Values estimated by a neural network for real and hypothetical materials (not simulated directly):

With ML-DFT-r2SCAN, we obtain for a neutral C vacancy in Ta2AlC [P63/mmc] (C-rich) an E_form of 2.29 eV.

With ML-r2SCAN+rVV10, we obtain for a neutral Nb monovacancy (V_Nb) in NbO3 [P-1, triclinic] (Nb-rich) an E_form of 13.29 eV.

Calculations on a neutral Li monovacancy (v_Li) in FeLi9Na2S14V3 [I-42m, tetragonal] (Li-rich) with ML-DFT-r2SCAN yield an E_form of 2.91 eV.

Calculations on a neutral S monovacancy (V_S) in BaHfS4Sr [I4mm, tetragonal] (S-rich) with ML-r2SCAN+rVV10 yield an E_form of 2.91 eV.

With ML-r2SCAN+U, we obtain for a neutral O vacancy in Tl4PuO5 [I4/m] (O-rich) an E_form of 2.97 eV.

With ML-DFT-r2SCAN, we obtain for a neutral Ca monovacancy (V_Ca) in CaGeP2 [I-42d, tetragonal] (Ca-rich) an E_form of 3.80 eV.

With ML-DFT-r2SCAN, we obtain for a neutral Ta monovacancy (V_Ta) in Ir5Mo4Nb2Ta4Te5 [Pm, monoclinic] (Ta-rich) an E_form of 2.91 eV.

With ML-r2SCAN+U, we obtain for a neutral O monovacancy (v_O) in Ga2O8V3 [C2/c, monoclinic] (O-rich) an E_form of 4.63 eV.